# Neural-network predictions

ML-DFT-r2SCAN gives amorphous zirconia with a crystalline Hf3Au metal gate (remark: a learned potential made the glass; this method failed a lab check) a metal gate effective work function of 3.64 eV.
ML-DFT-r2SCAN gives CrRu3Al2 (space group Cmmm) a predicted energy gap of 0.00 eV.